Estimated by a model fitted to DFT

At the ML-estimated r2SCAN+rVV10 level, PtCoO₂(011̄2) [R3̄m] grown on SiTe₂(0001) [P3̄m1] shows an ideal work of separation of 0.87 J/m^2.
At the ML-estimated r2SCAN+rVV10 level, Fd-3m LiGa(110) on P21/c SrBiO3(010) (remark: this method failed a lab check: work of separation) shows an ideal work of separation of 2.82 J/m^2.
According to ML-estimated r2SCAN+rVV10, MgAg(100) [Pm3̄m] grown on PtSn₂(111) [Fm3̄m] has an ideal work of separation of 1.47 J/m^2.
At the ML-estimated r2SCAN+rVV10 level, TiB₂(101̄2) [P6/mmm] grown on Ti₂AlN(0001) [P6₃/mmc] shows an ideal work of separation of 4.5 J/m^2.
At the ML-estimated r2SCAN+rVV10 level, PrHg(111) [Pm3̄m] grown on ThOS(001) [P4/nmm] (remark: this method failed a lab check: work of separation) shows an ideal work of separation of 1.12 J/m^2.
According to ML-estimated r2SCAN+rVV10, TiH₂(101) [I4/mmm] grown on BaZnOS(110) [Cmcm] (remark: this method failed a lab check: work of separation) has an ideal work of separation of 1.42 J/m^2.
At the ML-estimated r2SCAN+rVV10 level, R-3m KYS2(10-14) on Imma BaPbO3(121) shows an ideal work of separation of 0.83 J/m^2.
According to ML-estimated r2SCAN+rVV10, P6/mmm NbAu2(11-20) on Fm-3m Fe3Al(100) has an ideal work of separation of 3.77 J/m^2.